# Learned estimates of DFT results (not simulated directly)

| Formula | Symmetry | Theory | Electron effective mass [m0] |
|---|---|---|---|
| Ba8Sn7GeBi16S48 | Ima2 | ML-r2SCAN+rVV10 | 0.65 |
| NaBrCl4 | C2/c | ML-r2SCAN+rVV10 | 2.43 |
| K3WO3F3 | R3 | ML-DFT-r2SCAN | 3.4 |
| C4H14Ga2N2O10P2 | P2_1/c | ML-r2SCAN+rVV10 | 0.69 |
| In6O5F19 | Cm | ML-r2SCAN+U+rVV10 | 22.2 |
| RbSrBi3Pb4S10 | P3m1 | ML-r2SCAN+rVV10 | 0.30 |
| C8H9F8N4NiCs | P4/nmm | ML-r2SCAN+rVV10 | 8.6 |
| BaBiO3 | R3 | ML-DFT-r2SCAN | 2.45 |
| Bi2BeTaVO9 | Cm | ML-r2SCAN+rVV10 | 1.74 |
| C16H17N5O2 | Cc | ML-r2SCAN+rVV10 | 8.2 |
| MgPdPt2O6 | Cmmm | ML-DFT-r2SCAN | 2.44 |
| Sr3Mn2HfO9 | P-3m1 | ML-r2SCAN+U | 0.77 |
| BaCdAsH | P4/nmm | ML-DFT-r2SCAN | 0.250 |
| LiSr3CoO6 | R-3c | ML-r2SCAN+U | 6.8 |
| SrMnSn2S4 | Cmcm | ML-r2SCAN+rVV10 | 0.55 |
| Ba3Ca5Sn2As3Br5N2 | P6_3mc | ML-r2SCAN+rVV10 | 0.58 |
| Li2Nb2InCo2Ag | F-43m | ML-DFT-r2SCAN | 0.96 |
| SrMg5Bi4 | P-3m1 | ML-r2SCAN+rVV10 | 0.261 |
| ZnInGaTe2Se2 | C2 | ML-r2SCAN+rVV10 | 0.178 |
| C15H18N4O2 | P-1 | ML-r2SCAN+rVV10 | 7.2 |
| Sr9Mg3Np2Pa4N18 | I41/a | ML-DFT-r2SCAN | 7.9 |
| SrZrNSF | Pmmn | ML-DFT-r2SCAN | 0.73 |
| Sr3Cu2Sb5Ru5O30 | P-1 | ML-DFT-r2SCAN | 6.8 |
| DyAgS2 | P-42_1m | ML-r2SCAN+rVV10 | 0.44 |
| Rb2TaOCl5 | I4mm | ML-r2SCAN+rVV10 | 1.68 |
| PtS2Cl2 | C2/m | ML-r2SCAN, without spin-orbit coupling | 0.91 |
| Ca2YTaO6 | I4/m | ML-DFT-r2SCAN | 0.93 |
| TlScO2 | P6_3/mmc | ML-DFT-r2SCAN | 0.41 |
| NaAlCr4Se8 | F-43m | ML-DFT-r2SCAN | 0.40 |
| AgBa2BiTe4 | I-42m | ML-r2SCAN+rVV10 | 0.33 |
| DyAgSe2 | P2_12_12_1 | ML-DFT-r2SCAN | 0.85 |
| AlAgO3 | Pbcm | ML-DFT-r2SCAN | 1.48 |